ML-r2SCAN+rVV10 gives the tetragonal Sr2TiO4(001)/rhombohedral RbYS2(10-14) interface, coincidence cell 2 (remark: this method failed a lab check) a W_sep of 0.9 J/m^2.

ML-r2SCAN+rVV10 gives the C49 ZrSi2(021)/hexagonal NbB2(10-11) interface (remark: this method failed a lab check) a W_sep of 2.6 J/m^2.

ML-r2SCAN+rVV10 gives the hexagonal TaB2(10-11)/trigonal SiTe2(0001) interface (remark: this method failed a lab check) a W_sep of 1.0 J/m^2.

ML-r2SCAN+rVV10 gives the body-centered cubic Mo(100)/hexagonal BeO(10-10) interface (remark: this method failed a lab check) a W_sep of 1.3 J/m^2.

ML-r2SCAN+rVV10 predicts that the orthorhombic PbBr2(001)/hexagonal MoSe2(0001) interface (remark: this method failed a lab check) has a W_sep of 0.2 J/m^2.

ML-r2SCAN+rVV10 predicts that the B1 NaH(100)/WC-type ZrTe(10-10) interface (remark: this method failed a lab check) has a W_sep of 0.2 J/m^2.

ML-r2SCAN+rVV10 gives the rhombohedral Ni3S2(01-12)/HfMo2O8(001) (C2/c) interface (remark: this method failed a lab check) a W_sep of 0.9 J/m^2.

ML-r2SCAN+rVV10 gives the tetragonal MgF2(100)/Na2AgSb(100) (F-43m) interface (remark: this method failed a lab check) a W_sep of 0.4 J/m^2.

ML-r2SCAN+rVV10 predicts that the B2 LiTl(110)/3C-Ag(111) interface (remark: this method failed a lab check) has a W_sep of 1.6 J/m^2.

ML-r2SCAN+rVV10 gives Fd-3m C(110) on R-3 ZnPdF6(0001) (remark: this method failed a lab check) a W_sep of 1.8 J/m^2.

ML-r2SCAN+rVV10 predicts that the fcc Cu(111)/tetragonal Pb2ZrTiO6(110) [perovskite (100)] interface (remark: this method failed a lab check) has a W_sep of 1.2 J/m^2.

ML-r2SCAN+rVV10 gives Pnma BaI2(101) on Cmc21 Ag2GeS3(100) (remark: this method failed a lab check) a W_sep of 0.3 J/m^2.

ML-r2SCAN+rVV10 predicts that F-43m CdSe(110) on R-3m Ba3Nb2O8(01-12) (remark: this method failed a lab check) has a W_sep of 0.7 J/m^2.

ML-r2SCAN+rVV10 gives R-3m LiPb(10-11) on 4H SiC(10-10) (remark: this method failed a lab check) a W_sep of 2.1 J/m^2.

ML-r2SCAN+rVV10 predicts that the cubic PbS(100)/rhombohedral RbPrSe2(0001) interface (remark: this method failed a lab check) has a W_sep of 0.2 J/m^2.

ML-r2SCAN+rVV10 predicts that the trigonal La2O3(0001)/hexagonal Ho(0001) interface (remark: this method failed a lab check) has a W_sep of 1.9 J/m^2.

ML-r2SCAN+rVV10 predicts that the MAX-phase Zr2InN(0001)/body-centered cubic V(111) interface (remark: this method failed a lab check) has a W_sep of 4.0 J/m^2.

ML-r2SCAN+rVV10 predicts that Fddd Ag2SO4(011) on C2/c SrGeO3(10-1) (remark: this method failed a lab check) has a W_sep of 0.9 J/m^2.

ML-r2SCAN+rVV10 gives the tetragonal MgF2(101)/CsCl-type TiTc(110) interface (remark: this method failed a lab check) a W_sep of 1.3 J/m^2.

ML-r2SCAN+rVV10 gives the orthorhombic perovskite BaTiO3(100)/NaCl-type NaI(100) interface (remark: this method failed a lab check) a W_sep of 0.6 J/m^2.

ML-r2SCAN+rVV10 predicts that P63/mmc Sr(10-11) on C2/m CuAl(11-2) (remark: this method failed a lab check) has a W_sep of 1.8 J/m^2.

ML-r2SCAN+rVV10 gives Pm-3m MgPd(110) on Pmn21 AgCd2GaS4(100) (remark: this method failed a lab check) a W_sep of 1.3 J/m^2.

ML-r2SCAN+rVV10 predicts that the cubic KHgF3(110)/MgCu2-type ScNi2(110) interface (remark: this method failed a lab check) has a W_sep of 3.8 J/m^2.

ML-r2SCAN+rVV10 predicts that the tetragonal Ga2AsP(100) [zincblende (110)]/monoclinic SrBiO3(010) interface (remark: this method failed a lab check) has a W_sep of 1.8 J/m^2.

ML-r2SCAN+rVV10 gives the tetragonal TaAs(101)/monoclinic Al2O3(100) interface (remark: this method failed a lab check) a W_sep of 0.5 J/m^2.

ML-r2SCAN+rVV10 gives the orthorhombic Zn2SnO4(101) [spinel (111)]/trigonal La2O3(0001) interface (remark: this method failed a lab check) a W_sep of 1.4 J/m^2.

ML-r2SCAN+rVV10 gives the chalcopyrite AgInTe2(001)/cubic Rb2Se(111) interface (remark: this method failed a lab check) a W_sep of 0.3 J/m^2.

ML-r2SCAN+rVV10 predicts that R-3c LaAlO3(10-14) on F-43m BeSe(110) (remark: this method failed a lab check) has a W_sep of 1.8 J/m^2.

ML-r2SCAN+rVV10 predicts that the orthorhombic SnWO4(110)/hexagonal WC(10-10) interface (remark: this method failed a lab check) has a W_sep of 1.0 J/m^2.

ML-r2SCAN+rVV10 gives the B1 LiF(100)/monoclinic Ba2ZnO3(001) interface (remark: this method failed a lab check) a W_sep of 0.6 J/m^2.

ML-r2SCAN+rVV10 predicts that P31c Si3N4(10-10) on Fd-3m C(110), fit 3 (remark: this method failed a lab check) has a W_sep of 2.9 J/m^2.

ML-r2SCAN+rVV10 predicts that the tetragonal Ca4Sb2O(001)/orthorhombic SrSnO3(010) interface, coincidence cell 3 (remark: this method failed a lab check) has a W_sep of 1.8 J/m^2.